Estimates, from a fitted model

For each compound: ML-estimated heat conductivity [W/(cm K)]; ML-estimated Debye temperature [K]; ML-estimated volume per atom [Å³]; ML-estimated melting temperature T_m [kelvin]; ML-estimated formation enthalpy [eV per atom]
CuBiOCl2, 0.0079, 213, 18.91, 844, -1.02
SbV3O9, 0.0296, 411, 13.14, 1319, -2.22
Cs3Cd3Bi2Cl15, 0.00404, 147, 31.1, 801, -1.51
Mg0.85Hg0.15Se, 0.0146, 236, 24.8, 1447, -1.28
Mg0.005Mn0.97Cr0.005Cu0.015CO3, 0.0454, 519, 10.28, 1306, -1.83
Sr(MgAs)2, 0.058, 346, 25.0, 1755, -1.08
Rb2MgSi2O6, 0.0182, 435, 14.65, 1423, -2.93
Cd0.21Zn0.79Te, 0.0340, 207, 29.2, 1374, -0.57
Fe(GaTe2)2, 0.0252, 201, 28.7, 1063, -0.38
SmHo3Se6, 0.0109, 231, 25.4, 1820, -2.11
BaAl2FeS5, 0.0110, 287, 22.6, 1478, -1.50
GeH9P2NS, 0.0170, 269, 12.38, 423, -0.15
Ta3Gd9SnO23, 0.0132, 406, 13.47, 2329, -3.54
Mg2Ge0.35Si0.65, 0.0398, 533, 21.4, 1349, -0.29
CrBi3S3Br6, 0.0056, 152, 27.5, 751, -0.69
SrFNiLaSe3, 0.0127, 234, 22.4, 1477, -2.13
Y2Ge, 0.0376, 314, 25.5, 2163, -0.83
Ba3Sc2Cl12, 0.0107, 224, 27.2, 1020, -2.72
Ag2CrSe4, 0.0065, 146, 24.0, 805, -0.27
Mg3GaAs3, 0.0219, 304, 22.7, 1293, -0.59
CaMgSi2S6, 0.0192, 353, 21.3, 1181, -1.36
EuPtPb, 0.089, 163, 24.7, 1465, -0.82
K3VSe4, 0.0087, 159, 31.2, 978, -1.14
NdTlSe2, 0.0107, 178, 30.0, 1498, -1.52
Tl2Se3, 0.0054, 125, 28.1, 645, -0.23
Sr2HfIrO6 (space group Fm-3m), 0.0296, 379, 12.92, 2297, -2.77
Zn0.07Cd0.93Se, 0.0417, 187, 27.7, 1440, -0.73
GeTi1.88Zr0.12O6, 0.0428, 689, 10.45, 1698, -2.84
TaHgSe, 0.059, 159, 21.1, 1321, -0.41
CuSbSCl2, 0.0095, 228, 22.1, 657, -0.65
BiSe4As (space group P-1), 0.0079, 162, 26.7, 799, -0.18
Mn3.69Co1.23Si2.768Al0.312, 0.064, 579, 11.94, 1499, -0.38